crystal & symmetry & theory & Poisson's ratio (μ) \\
\hline
CoV5TaTe6Se8 & C2/m & ML-r2SCAN+rVV10 & 0.259 \\
MoPt3Sr6O14 & P-3m1 & ML-r2SCAN+U & 0.333 \\
Sn3Pt2K & Pmm2 & ML-r²SCAN & 0.330 \\
SnIn3 & Cmcm & ML-r²SCAN & 0.422 \\
Ga2Pt3Ge & Cmmm & ML-r²SCAN & 0.373 \\
CoCa2BaCl8 & P2/m & ML-r2SCAN+U & 0.313 \\
Au2Si3Bi & P2_1/m & ML-r²SCAN & 0.336 \\
ZrPtGa3 & P2/m & ML-r²SCAN & 0.312 \\
CrNiWGe & P1 & ML-r²SCAN & 0.295 \\
LaNi2TiGe & P4/nmm & ML-r²SCAN & 0.344 \\
TaFe4Zn & F-43m & ML-r²SCAN & 0.265 \\
Zn4Ho3Si4 & Immm & ML-r²SCAN & 0.228 \\
bismuth selenobromide (BiSeBr) & Pnma & ML-r2SCAN+rVV10 & 0.294 \\
Zn4Cu3Ba2As & P-4m2 & ML-r²SCAN & 0.367 \\
AlCaSi2 & P-3m1 & ML-r²SCAN & 0.241 \\
CuAu8Zn2 & C2/m & ML-r²SCAN & 0.430 \\
Pt3RuSc2Ge4 & P-4m2 & ML-r²SCAN & 0.386 \\
CoFeO5Mn & Pnma & ML-r2SCAN+U & 0.306 \\
Bi5Al9N5 & P4/n & ML-r2SCAN+rVV10 & 0.316 \\
Al4NbO8 & C2/m & ML-r²SCAN & 0.282 \\
RuCo8Te8 & Cmc2_1 & ML-r²SCAN & 0.216 \\
Cr2AlBiO6 & R3 & ML-r2SCAN+U & 0.275 \\
BaMgSi6Ni6Ag3 & P6/mmm & ML-r²SCAN & 0.310 \\
Pd6HfMg & P312 & ML-r²SCAN & 0.347 \\